zirconium oxide (space group Pca21, #29), N_O defect, in the growth environment that most promotes this defect / ML-r²SCAN with HSE06 band edges (remark: further charges may be stable) / defect formation enthalpy with the Fermi energy at midgap: 1.57 eV
InGeTe3 (space group R-3), As on Te's site, in the growth that favours it most / ML-r²SCAN+rVV10 with HSE06 band edges (remark: further charges may be stable) / defect formation enthalpy with the Fermi energy at midgap: 0.77 eV
MgHg2Se3 (space group Imm2, #44), Sc_Mg defect, in the growth environment that most promotes this defect / ML-r²SCAN+rVV10 with HSE06 band edges (remark: further charges may be stable) / defect formation enthalpy with the Fermi energy at midgap: 0.11 eV
LiTa3O8 (space group C2/c), Br on O's site, in the growth that favours it most / ML-r²SCAN with HSE06 band edges (remark: further charges may be stable) / defect formation enthalpy with the Fermi energy at midgap: 0.28 eV